Surrogate-model predictions

## Im-3m W(111) on Immm Sr2PdO3(101)
surrogate r2SCAN+rVV10 results
remark: this method failed a lab check: work of separation
work of separation: 1.63 J/m²

## orthorhombic perovskite-type NaTaO$_3$(001) covered by Ag(111)
surrogate r2SCAN+rVV10 results
remark: this method failed a lab check: a work of adhesion's change between two substrates
work of separation: 0.63 J/m²

## hexagonal BaAgSb(0001) on top of cubic ZnTe(111)A
surrogate r2SCAN+rVV10 results
work of separation: 0.37 J/m²

## cubic Co$_2$MnSi(111) on top of cubic GaAs(111)B
surrogate r2SCAN+rVV10 results
remark: this method failed a lab check: work of separation
work of separation: 3.08 J/m²

## tetragonal RuO$_2$(101) on top of cubic Nb(110)
surrogate r2SCAN+rVV10 results
work of separation: 4.99 J/m²

## I41/a BaMoO4(112) on I41/a SrZnF4(001)
surrogate r2SCAN+rVV10 results
work of separation: 0.83 J/m²

## hexagonal Si$_3$N$_4$(10-10) on top of tetragonal Na$_2$HgO$_2$(001)
surrogate r2SCAN+rVV10 results
work of separation: 1.5 J/m²

## tetragonal NbIr(110) on top of tetragonal Ba$_2$ZnN$_2$(101)
surrogate r2SCAN+rVV10 results
remark: this method failed a lab check: work of separation
work of separation: 1.94 J/m²

## tetragonal PaAs$_2$(001) on top of cubic TaN(100)
surrogate r2SCAN+rVV10 results
work of separation: 1.45 J/m²

## monoclinic Pd$_7$Se$_2$(100) on top of hexagonal ZrNi$_3$(0001)
surrogate r2SCAN+rVV10 results
work of separation: 3.48 J/m²

## VSi-terminated A15-type V$_3$Si(001) covered by CoAl(110)
surrogate r2SCAN+rVV10 results
remark: this method has passed no lab check, and failed one on pairs that react
work of separation: 4.36 J/m²

## Cmcm BaPd(010) on P4/nmm AgLaOS(001)
surrogate r2SCAN+rVV10 results
remark: this method failed a lab check: work of separation
work of separation: 1.69 J/m²

## tetragonal MnIr(110) on top of tetragonal TiAl$_3$(112)
surrogate r2SCAN+rVV10 results
work of separation: 4.23 J/m²

## tetragonal Zr$_3$Te(101) on top of orthorhombic CuSbS$_2$(001)
surrogate r2SCAN+rVV10 results
remark: this method failed a lab check: work of separation
work of separation: 2.74 J/m²

## tetragonal W$_5$Si$_3$(100) on top of rhombohedral AlF$_3$(01-12)
surrogate r2SCAN+rVV10 results
remark: this method failed a lab check: work of separation
work of separation: 0.69 J/m²

## orthorhombic FeAs$_2$(101) on top of cubic GaSb(100)
surrogate r2SCAN+rVV10 results
work of separation: 1.55 J/m²

## P6/mmm LaCu2(10-11) on Pm-3m SrMg(100)
surrogate r2SCAN+rVV10 results
work of separation: 1.63 J/m²

## Pnma FeB(110) on Pm-3m Mg3NF3(100)
surrogate r2SCAN+rVV10 results
remark: this method failed a lab check: work of separation
work of separation: 1.29 J/m²

## orthorhombic Nb$_2$C(100) on top of tetragonal BaAu$_2$O$_4$(100)
surrogate r2SCAN+rVV10 results
remark: this method failed a lab check: work of separation
work of separation: 5.08 J/m²

## orthorhombic Ag$_2$SiO$_3$(001) on top of orthorhombic Ca$_3$AsN(100)
surrogate r2SCAN+rVV10 results
work of separation: 3.01 J/m²

## Pnma Co2Si(100) on Pnma Sr3SiO(010)
surrogate r2SCAN+rVV10 results
remark: this method failed a lab check: work of separation
work of separation: 1.71 J/m²

## cubic YZn(100) on top of trigonal ZrS$_2$(0001)
surrogate r2SCAN+rVV10 results
remark: this method failed a lab check: work of separation
work of separation: 2.39 J/m²

## Pm-3m FeCo(110) on Cmme Pb2OClF(010)
surrogate r2SCAN+rVV10 results
remark: this method failed a lab check: work of separation
work of separation: 0.73 J/m²

## cubic YPd$_3$(100) on top of orthorhombic LaRh(010)
surrogate r2SCAN+rVV10 results
work of separation: 3.09 J/m²

## Pmmn RuB2(001) on Fm-3m Pt(100)
surrogate r2SCAN+rVV10 results
work of separation: 4.73 J/m²

## P42/mnm CrO2(100) on P4/mmm TiAl(110)
surrogate r2SCAN+rVV10 results
work of separation: 3.61 J/m²

## orthorhombic Ru$_4$Si$_3$(001) on top of tetragonal TiAl(110)
surrogate r2SCAN+rVV10 results
work of separation: 4.04 J/m²

## hexagonal Re(0001) on top of orthorhombic LaRhO$_3$(110)
surrogate r2SCAN+rVV10 results
remark: this method failed a lab check: work of separation
work of separation: 2.93 J/m²

## Mo-terminated A15-type Mo$_3$Si(001) covered by Sr(111)
surrogate r2SCAN+rVV10 results
remark: this method has passed no lab check, and failed one on pairs that react
work of separation: 1.93 J/m²

## P4/nmm CuMnAs(100) on Pm-3n Nb3Au(100)
surrogate r2SCAN+rVV10 results
work of separation: 3.04 J/m²

## Fm-3m Rb2S(110) on I-42d CuBSe2(101)
surrogate r2SCAN+rVV10 results
work of separation: 0.84 J/m²

## cubic NdPt$_2$(110) on top of tetragonal NiF$_2$(100)
surrogate r2SCAN+rVV10 results
remark: this method failed a lab check: work of separation
work of separation: 1.62 J/m²